Rough figures, taken from calculations and perturbed at random.

The short answer is that the approximate PBE0 complex binding energy for F_O⁺ + Ti_Hf⁻ -> (F_O-Ti_Hf)⁰ (> 0 is attractive) for a F dopant on an O site paired with a Ti dopant on a Hf site (F_O–Ti_Hf) in o-hafnium(IV) oxide (No. 29) is about 0.62 eV.
Our approximate HSE06 estimate of the complex binding energy for EF = Ev + Eg/2 (> 0 is attractive) for a La dopant on a Zr site paired with a Si dopant on a Zr site (La_Zr–Si_Zr) in monoclinic zirconium(IV) oxide is 0.25 eV.
For the complex binding energy for H_i⁺ + H_i⁺ -> (H_i-H_i)²⁺ (> 0 is attractive) for a H interstitial paired with a H interstitial (H_i–H_i) in cubic scandium sesquioxide (No. 206), the approximate HSE06 value is about -0.47 eV.
Our approximate r2SCAN estimate of the complex binding energy for W_Hf²⁻ + H_i⁻ -> (W_Hf-H_i)³⁻ (> 0 is attractive) for W on Hf's site next to interstitial H in HfZrO4 (Pc, an ordered alloy) (remark: some electrons of W_Hf–H_i(-3) may be the host's own) is 0.87 eV.
If you need the complex binding energy for EF = Ev + Eg/2 (> 0 is attractive) for a vacancy on the O sublattice paired with a H interstitial (V_O–H_i) in hexagonal germanium(IV) oxide, approximate HSE06 gives about 0.26 eV.
Result for a F dopant on an O site paired with a F dopant on an O site (F_O–F_O) in bromellite (beryllium monoxide), approximate HSE06 level, complex binding energy for F_O⁺ + F_O⁺ -> (F_O-F_O)²⁺ (> 0 is attractive): about -0.5 eV.
In approximate r2SCAN, the complex binding energy for Sn_Hf⁰ + N_i³⁺ -> (Sn_Hf-N_i)³⁺ (> 0 is attractive) associated with a Sn dopant on a Hf site paired with a N interstitial (Sn_Hf–N_i) in monoclinic hafnium(IV) oxide (No. 14) (remark: N_i can rearrange into a lower defect) is about -0.2 eV.
For a C dopant on an O site paired with a Mg dopant on a Hf site (C_O–Mg_Hf) in baddeleyite-type hafnium(IV) oxide, the complex binding energy for C_O⁰ + Mg_Hf²⁻ -> (C_O-Mg_Hf)²⁻ (> 0 is attractive) at the approximate HSE06 level of theory is 0.24 eV.
